Machine-learning estimates, not calculations

compound	space group	system	theory	remark	result
SiC	-	mobile interstitial Cr in charge state +2, 4H	ML-predicted r2SCAN	-	migration barrier 3.17 eV
cubic BN	-	K_i defect adjacent to an interstitial H atom	estimated HSE06	-	pair binding energy (H_i(+1) + K_i(+1) → H_i–K_i(+2)) -0.08 eV
fluorite CeO2	-	1NN complex of a single As atom replacing O with a single Sn atom replacing Ce	estimated HSE06	shallow levels aren't counted	transition level above valence band (+5/+3) 1.48 eV
monoclinic ZrO2	P21/c	one O atom in an interstitial position next to Y occupying one Zr site	estimated HSE06	-	reaction energy gain for Y_Zr(-1) + O_i(+2) → Y_Zr–O_i(+1) 0.82 eV
bixbyite In2O3	-	Hf occupying one In site directly beside the W_In substitutional defect	estimated HSE06	shallow levels aren't counted	+4/+3 ionization level above the VBM 2.22 eV
zinc-blende CdTe	-	Sb substituting Cd and migrating via a Cd vacancy with charge +1	ML-estimated r2SCAN	-	energy barrier for diffusion (excluding formation) 1.65 eV
α-Al2O3	-	complex of a La atom occupying an Al site and a Nb_Al substitution	estimated HSE06	-	binding energy of the pair in charge state -1 0.54 eV
cubic BAs	F-43m	Si replacing a B atom paired with an extra, interstitial K atom	surrogate HSE06	shallow levels aren't counted	ε(+2/0) − E_V 1.63 eV
α-quartz SiO2	-	first-neighbour pair formed by S occupying one O site and Ga at a site normally held by O	ML-HSE06	-	energy released by the reaction Ga_O(+1) + S_O(0) → Ga_O–S_O(+1) 1.3 eV
cubic scandium oxide	-	complex of a Sc vacancy and vanadium in an interstitial position	ML-estimated HSE06	-	association energy ((V_Sc–vanadiumᵢ)[0] formed from V_Sc[-3] + vanadiumᵢ[+3], > 0 is attractive) 4.62 eV
HfSiO4	I41/amd	Re migration by the interstitial mechanism, zircon-type, charge +1	ML-estimated r2SCAN	-	hopping barrier for long-range diffusion 1.47 eV
InGaAs2	-	Ag interstitial carrying total charge +2, ordered zinc-blende	ML-estimated HSE06	-	diffusion barrier 0.6 eV